Machine-learning estimates, not calculations

- Al2O3, W_Al–V_Al complex in charge state 0, θ-phase: estimated r2SCAN energy barrier for diffusion (excluding formation) 3.04 eV
- SiC, N_int, q = -1, 3C: estimated r2SCAN migration barrier 2.33 eV